Surrogate-model predictions

{"compound": "Hf (0001)–S-ended Ti2SC (0001) interface", "method": "surrogate r2SCAN+rVV10", "remark": "this method has passed no lab check, and failed one on pairs that react", "work of interfacial separation per unit area [J/m2]": 3.46}
{"compound": "monoclinic Pd5B2 (100)/ζ-Fe2N-type V2C (110)", "method": "surrogate r2SCAN+rVV10", "interface separation energy [J/m2]": 4.48}
{"compound": "hexagonal NbAu2 (10-10)/triclinic In4Sn3O12 (001)", "method": "surrogate r2SCAN+rVV10", "remark": "this method failed a lab check: work of separation", "interface separation energy [J/m2]": 3.74}
{"compound": "fcc Cu (100)/cubic TiRu (111)", "method": "surrogate r2SCAN+rVV10", "interface separation energy [J/m2]": 3.55}
{"compound": "cuprite Cu2O (111)/orthorhombic LaYO3 (110)", "method": "surrogate r2SCAN+rVV10", "interface separation energy [J/m2]": 1.37}
{"compound": "cubic TlBr (100)/trigonal SrMg2Sb2 (0001)", "method": "surrogate r2SCAN+rVV10", "interface separation energy [J/m2]": 0.41}
{"compound": "orthorhombic VB (010)/tetragonal FeF2 (101)", "method": "surrogate r2SCAN+rVV10", "remark": "this method failed a lab check: work of separation", "interface separation energy [J/m2]": 2.62}
{"compound": "tetragonal Ta2Se (001)/cubic Rb2TeCl6 (100)", "method": "surrogate r2SCAN+rVV10", "remark": "this method failed a lab check: work of separation", "interface separation energy [J/m2]": 0.19}
{"compound": "P63/mmc Zr(0001) on Pm-3m KHgF3(100)", "method": "surrogate r2SCAN+rVV10", "remark": "this method failed a lab check: work of separation", "interface separation energy [J/m2]": 5.5}
{"compound": "hexagonal WS2 (0001)/rhombohedral MgPdF6 (01-12)", "method": "surrogate r2SCAN+rVV10", "interface separation energy [J/m2]": 0.29}
{"compound": "hexagonal ZnS (0001)A [4H polytype]/trigonal MgBr2 (0001)", "method": "surrogate r2SCAN+rVV10", "interface separation energy [J/m2]": 0.15}
{"compound": "hexagonal Nb2AlC (0001)/hexagonal GaN (10-10)", "method": "surrogate r2SCAN+rVV10", "remark": "this method failed a lab check: work of separation", "interface separation energy [J/m2]": 3.82}